ML estimates (not calculations)

formula & functional & remark & electron barrier from the first layer into the second [eV] \\
\hline
In₀.₃₁₂₅Ga₀.₆₈₇₅As₀.₅₆₂₅Sb₀.₄₃₇₅–Al₀.₈₇₅Ga₀.₁₂₅As₀.₆₂₅Sb₀.₃₇₅ heterointerface on a (001) In₀.₃₇₅Ga₀.₆₂₅As substrate & ML-HSE06+SOC & this method failed a lab check & 0.50 \\
GaSb–In₀.₀₆₂₅Ga₀.₉₃₇₅As₀.₀₆₂₅Sb₀.₉₃₇₅ heterointerface on a (110) AlSb substrate & ML-HSE06+SOC & this method failed a lab check & -0.14 \\
ZnS₀.₄₃₇₅Te₀.₅₆₂₅–In₀.₀₆₂₅Al₀.₄₃₇₅Ga₀.₅As₀.₅Sb₀.₅ heterointerface on a (110) GaSb substrate & ML-HSE06+SOC & this method failed a lab check & -0.01 \\
In₀.₂₅Ga₀.₇₅As–Al₀.₄₃₇₅Ga₀.₅₆₂₅As₀.₉₃₇₅Sb₀.₀₆₂₅ heterointerface on a (110) GaAs substrate & ML-HSE06+SOC & this method failed a lab check & 0.52 \\
MgS–GaSb heterointerface on a (001) GaAs substrate & ML-HSE06+SOC & this method failed a lab check & -0.39 \\
Ge–AlP heterointerface on a (001) AlAs₀.₂₅P₀.₇₅ substrate & ML-HSE06+SOC & this method failed a lab check & -0.46 \\
GaAs0.0625Sb0.9375/Al0.875Ga0.125As0.375Sb0.625 on InAs0.6875P0.3125(110) & ML-HSE06+SOC & this method failed a lab check & 0.28 \\
In0.4375Al0.125Ga0.4375P/AlP0.8125Sb0.1875 on GaAs(001) & ML-HSE06+SOC & this method failed a lab check & -0.45 \\